Rough figures, taken from calculations and perturbed at random

Formula & Symmetry & Case & Functional & Remark & Result \\
\hline
monoclinic HfO2 & P21/c & Zr atom occupying a Hf lattice site adjacent to a Ti atom occupying a Hf lattice site (Zr_Hf–Ti_Hf) & approximate HSE & - & (+/0) donor level above the valence band -0.21 eV \\
Si-I & - & interstitial Si adjacent to a substitutional Pt impurity (Si_i–Pt_Si) & approximate HSE & Pt_Si–Si_i(+1) has rearranged away from the named sites & pairing energy for (Pt_Si-Si_i)• formed from Pt_Si× + Si_i• (> 0 is attractive) 2.76 eV \\
monoclinic Ga2O3 & - & N atom occupying an O lattice site adjacent to a Ca atom occupying a Ga lattice site (N_O–Ca_Ga) & approximate HSE & - & pairing energy for Fermi level at the host's own trapped hole's level (> 0 is attractive) 0.66 eV \\
wurtzite GaN & P63mc & interstitial N adjacent to an O atom occupying a N lattice site (N_i–O_N) & approximate HSE & the host may rearrange around O_N–N_i(+1) & (+/0) donor level above the valence band 1.83 eV \\
4H-SiC & - & interstitial O atom adjacent to a C antisite on the Si site (O_i–C_Si) & approximate HSE & C_Si–O_i(+1) can rearrange into a lower defect; C_Si–O_i can rearrange into a lower defect & (+/0) donor level above the valence band 0.72 eV \\
monoclinic ZrO2 & P21/c & zirconium–oxygen divacancy (v_Zr–v_O) & approximate HSE & the host may rearrange around v_O–v_Zr(+2); a lower state of v_O–v_Zr(+2) may be missing; the host may rearrange around v_O–v_Zr(+1) & (2+/+) double donor level below the conduction band 4.59 eV \\